Estimated by a model fitted to DFT

Within surrogate HSE06, Cl at an O site beside Ca on the In site in bixbyite In2O3 (Ia-3) (remark: shallow levels aren't counted) is found to have a +1/0 level relative to the VBM of 0.33 eV.
Within ML-estimated HSE06, the Ta_Hf-Ti_Hf complex in monoclinic HfO2 is found to have a neutral complex dissociation energy of 1.16 eV.
Within estimated HSE06, the Fe-on-Ga substitution directly beside the Cu_Ga substitutional defect in monoclinic Ga2O3 is found to have a binding energy of the pair in charge state +1 of 0.34 eV.
W substituting for Al paired with a vacant O site in α-Al2O3 was studied in estimated HSE06 (remark: shallow levels aren't counted), where its (+4/+3) level measured from the valence band maximum equals 1.9 eV.
Be migration by the interstitial mechanism in CaF2 (Fm-3m) (fluorite-type, charge +2) was studied in estimated r2SCAN, where its migration barrier equals 0.93 eV.
Within surrogate HSE06, B on Hf's site next to Ge on Hf's site in HfSiO4 (I41/amd) is found to have a E_B (neutral) of 0.46 eV.
Within ML-predicted HSE06, the Sn_Ge-F_i pair in germanium is found to have a binding energy (positive if they attract) (Fermi level at the valence band's top) of -0.02 eV.
Sn on Ga's site next to interstitial Be in InGaZnO4 (P2/m) (an ordered alloy) was studied in estimated HSE06, where its binding energy of the pair in charge state +1 equals -0.47 eV.
Within estimated HSE06, the 0 state of interstitial Ti in CdTe (zinc-blende) is found to have a migration barrier of 0.89 eV.
La at a site normally held by Si directly beside an extra F atom between lattice sites in Si2N2O (Cmc21) was studied in ML-HSE06, where its fixed-charge binding energy (q = -1) equals 1.44 eV.
Within estimated HSE06, the F_Si-H_i pair in silicon (remark: shallow levels aren't counted) is found to have a +2/+1 charge-state transition energy above the VBM of 0.49 eV.
Within surrogate r2SCAN, Bi on the Si site paired with a Si vacancy with charge +2 in 4H-SiC is found to have an activation energy for migration of 5.96 eV.
Within estimated HSE06, the Sn_Si-Ni_i complex in SiGe, ordered as zinc blende (the real alloy is random) is found to have an energy gain upon Sn_Si(0) + Ni_i(0) → Sn_Si–Ni_i(0) of 0.05 eV.
Within surrogate HSE06, the Ti-on-Zr substitution immediately neighbouring Y at a site normally held by Zr in zircon (ZrSiO4) is found to have a binding energy (positive if they attract) (Ti_Zr(0) + Y_Zr(0) → Ti_Zr–Y_Zr(0)) of 0.3 eV.
The Al_Zn-Li_i complex in ZnTe (F-43m) was studied in ML-predicted HSE06, where its stabilization energy of the pair in Al_Zn(+1) + Li_i(+1) + 2 e⁻ → Al_Zn–Li_i(0) equals -0.2 eV.
Within estimated HSE06, the Ag_Si-F_i pair in alpha-quartz SiO2 (remark: shallow levels aren't counted) is found to have a ε(-2/-3) − E_V of 4.43 eV.